Estimated by a model fitted to DFT

| Crystal | Symmetry | Case | Theory | Remark | Result |
|---|---|---|---|---|---|
| SiO₂ | P3₂21 | O-vacancy-assisted migration of O-site Se, α-quartz, neutral charge state | surrogate DFT-r2SCAN | - | migration barrier 4.9 eV |
| bixbyite In₂O₃ | - | Fᵢ–Se(O) | estimated DFT-HSE06 | shallow levels aren't counted | (+3/+1) thermodynamic transition level above the valence band edge 0.96 eV |
| polar orthorhombic HfO₂ | Pca2₁ | Ti(Hf)–Lu(Hf) | surrogate DFT-HSE06 | - | binding energy Eb (positive means attraction) for Fermi level at the host's own trapped hole's level 0.05 eV |
| InP | F-43m | Al migration by the vacancy mechanism, zinc-blende, on In's site, paired with a vacancy of In, charge -3 | ML-predicted DFT-r2SCAN | - | migration barrier 2.3 eV |
| yttrium oxide (Y₂O₃) | Ia-3 | Cu diffusing interstitially, bixbyite, 2+ charge state | estimated DFT-r2SCAN | - | migration barrier 0.91 eV |
| zircon-type ZrSiO₄ | - | Ti(Si)–Li(Zr) | ML-predicted DFT-HSE06 | - | binding energy Eb (positive means attraction) for Li(Zr)⁺¹ + Ti(Si)⁰ → (Li(Zr)–Ti(Si))⁺¹ 0.56 eV |
| α-Al₂O₃ | R-3c | Zn(Al)–Re(Al) | ML-predicted DFT-HSE06 | shallow levels aren't counted | (-1/-2) thermodynamic transition level above the valence band edge 6.95 eV |
| Si | - | In(Si)–Ag(Si) | ML-estimated DFT-HSE06 | - | binding energy Eb (positive means attraction) for neutral pair from neutral constituents 1.4 eV |
| cadmium telluride (CdTe) | - | Te-vacancy-assisted migration of Te-site F, 1+ charge state | ML-DFT-r2SCAN | - | migration barrier 1.64 eV |
| C | Fd-3m | O diffusing interstitially, diamond-cubic, neutral charge state | ML-DFT-HSE06 | - | migration barrier 4.23 eV |
| Si2N2O | Cmc21 | Ag migration by the interstitial mechanism, orthorhombic, charge +2 | ML-predicted DFT-r2SCAN | - | migration barrier 0.71 eV |
| β-Si3N4 | P63/m | Be on Si's site next to Zr on Si's site | ML-predicted DFT-HSE06 | - | binding energy Eb (positive means attraction) for Be(Si)⁻² + Zr(Si)⁻¹ → (Be(Si)–Zr(Si))⁻³ -0.83 eV |
| 3C-SiC | F-43m | Bi on C's site next to interstitial Ni | ML-DFT-HSE06 | - | binding energy Eb (positive means attraction) for EF at midgap 0.29 eV |
| BN | F-43m | Feᵢ–C(N) | ML-DFT-HSE06 | - | binding energy Eb (positive means attraction) for neutral pair from neutral constituents 4.7 eV |
| sphalerite (ZnS) | - | Zn(S)–Y(Zn) | ML-predicted DFT-HSE06 | shallow levels aren't counted | (+2/+1) thermodynamic transition level above the valence band edge 1.46 eV |
| gallium antimonide (GaSb) | - | La(Ga)–In(Ga) | estimated DFT-HSE06 | - | binding energy Eb (positive means attraction) for neutral pair from neutral constituents -0.03 eV |
| monoclinic ZrO₂ | P2₁/c | Naᵢ–N(O) | ML-DFT-HSE06 | - | binding energy Eb (positive means attraction) for neutral pair from neutral constituents 3.93 eV |
| β-Ga2O3 | C2/m | Li on Ga's site next to Re on Ga's site | surrogate DFT-HSE06 | - | binding energy Eb (positive means attraction) for EF at the CBM 0.46 eV |
| tin oxide (SnO₂) | P4₂/mnm | Fe diffusing interstitially, rutile, 3+ charge state | ML-estimated DFT-r2SCAN | - | migration barrier 0.54 eV |
| BAs | F-43m | Be migration by the vacancy mechanism, zinc-blende, on B's site, paired with a vacancy of B, charge -4 | surrogate DFT-r2SCAN | - | migration barrier 3.35 eV |
| aluminum arsenide (AlAs) | - | vanadium diffusing interstitially, 1- charge state | ML-DFT-r2SCAN | - | migration barrier 1.36 eV |
| magnesium oxide (MgO) | - | Zr(Mg)–Ga(Mg) | ML-predicted DFT-HSE06 | - | binding energy Eb (positive means attraction) for Ga(Mg)⁻¹ + Zr(Mg)⁺¹ → (Ga(Mg)–Zr(Mg))⁰ 1.03 eV |
| zinc oxide (ZnO) | - | O-vacancy-assisted migration of O-site N, 1- charge state | surrogate DFT-r2SCAN | - | migration barrier 2.69 eV |
| Y3Al5O12 | Ia-3d | Lu migration by the interstitial mechanism, garnet, charge +1 | ML-DFT-r2SCAN | - | migration barrier 1.22 eV |